Estimates from a network trained on simulations for real and hypothetical materials

Formula	Symmetry	Method	Bulk modulus B0 [GPa]
Pd₄O₂FCl₃	#44	ML-r2SCAN	60
Sr₂AlAsO₆	#225	ML-r2SCAN	188
intermetallic CrNi₂	#65	ML-r2SCAN	180
bismuth scandium indium oxide Bi₄Sc₃InO₁₆	#3	ML-r2SCAN	154
Ca9HfPo4Bi3Te12	Pm	ML-r²SCAN+rVV10	36.7
intermetallic BaFeSn	#194	ML-r2SCAN	41.3
manganese cobalt antimonide Mn₇Co₂₄Sb	#221	ML-r2SCAN	177
intermetallic Sr₄MgPd	#216	ML-r2SCAN	21.0
HgBe2Te3	Cmc21	ML-r²SCAN+rVV10	55
Pt2AuIn	I4/mmm	ML-r2SCAN	189
B₄N	#9	ML-r2SCAN	262
intermetallic BiRhGa	#189	ML-r²SCAN+rVV10	117
magnesium cadmium hafnium oxide MgCdHf₂O₆	#146	ML-r2SCAN	166
CaCu2Al9	I41/amd	ML-r2SCAN	86
Sr₆GeO₈	#225	ML-r2SCAN	95
Ba₉Li₂Zr₃In₃N₆	#166	ML-r2SCAN	37.7